Estimated by a model fitted to DFT

[estimated HSE06] monoclinic HfO2, B on Hf's site next to Y on Hf's site: energy lowering upon pairing, B_Hf(+1) + Y_Hf(-1) → B_Hf–Y_Hf(0) = 1.45 eV
[ML-estimated HSE06] α-Al2O3, V_Al-Be_i complex: binding energy (positive if they attract) (v_Al(-3) + Be_i(+2) → v_Al–Be_i(-1)) = 4.32 eV